Estimated by a model fitted to DFT

Task: estimate the surrogate hybrid DFT (HSE06) result for the In-C pair (In(Si)–C(i)) in 4H-SiC.
Answer: pairing energy (In(Si)^- + C(i)^0 ⇌ (In(Si)–C(i))^-, energy cost of separating the pair) 0.28 eV

Task: estimate the ML-estimated hybrid DFT (HSE06) result for the Fe-Li pair (Fe(Hf)–Li(i)) in baddeleyite-type HfO2.
Answer: pairing energy (Fe(Hf)^+ + Li(i)^+ ⇌ (Fe(Hf)–Li(i))^2+, energy cost of separating the pair) 0.02 eV

Task: estimate the ML-hybrid DFT (HSE06) result for the Co-Na pair (Co(i)–Na(i)) in diamond cubic Si.
Answer: pairing energy (neutral pair from neutral constituents, energy cost of separating the pair) 0.23 eV

Q: What does ML-predicted hybrid DFT (HSE06) give for the Co-Cr pair (Co(i)–Cr(i)) in wurtzite ZnO [#186]?
A: The pairing energy (neutral pair from neutral constituents, energy cost of separating the pair) is 0.4 eV.

Task: estimate the estimated hybrid DFT (HSE06) result for the P-Fe pair (P(O)–Fe(i)) in low quartz (SiO2).
Answer: pairing energy (P(O)^+ + Fe(i)^+ ⇌ (P(O)–Fe(i))^2+, energy cost of separating the pair) 0.4 eV

Q: What does ML-hybrid DFT (HSE06) give for the B-Si pair (B(Mo)–Si(Mo)) in molybdenite (MoS2) [#194]?
A: The pairing energy (neutral pair from neutral constituents, energy cost of separating the pair) is 0.68 eV.

Q: What does ML-predicted hybrid DFT (HSE06) give for the C-In pair (C(O)–In(Si)) in sinoite (Si2N2O)?
A: The pairing energy (neutral pair from neutral constituents, energy cost of separating the pair) is 1.61 eV.

Q: What does ML-estimated hybrid DFT (HSE06) give for the Nb-vacancy pair (Nb(Ga)–V(Ga)) in monoclinic InGaZnO4 [#10] (ordered mixed crystal)?
A: The pairing energy (Nb(Ga)^2+ + V(Ga)^0 ⇌ (Nb(Ga)–V(Ga))^2+, energy cost of separating the pair) is 0.82 eV.

Task: estimate the ML-predicted hybrid DFT (HSE06) result for Al on Zr's site next to Sb on Hf's site in HfZrO4 [Pc] (an ordered alloy).
Answer: pairing energy (EF at midgap, energy cost of separating the pair) 0.38 eV

Q: What does ML-predicted hybrid DFT (HSE06) give for the Si-Ta pair (Si(Ga)–Ta(Ga)) in wurtzite GaN?
A: The pairing energy (Si(Ga)^+ + Ta(Ga)^+ ⇌ (Si(Ga)–Ta(Ga))^2+, energy cost of separating the pair) is -0.35 eV.

Q: What does ML-estimated hybrid DFT (HSE06) give for the La-H pair (La(Zn)–H(i)) in sphalerite (ZnS)?
A: The pairing energy (La(Zn)^+ + H(i)^+ ⇌ (La(Zn)–H(i))^2+, energy cost of separating the pair) is -0.2 eV.

Task: estimate the ML-hybrid DFT (HSE06) result for the Te-vacancy pair (Te(O)–V(O)) in monoclinic ZrO2 [#14].
Answer: pairing energy (neutral pair from neutral constituents, energy cost of separating the pair) 0.89 eV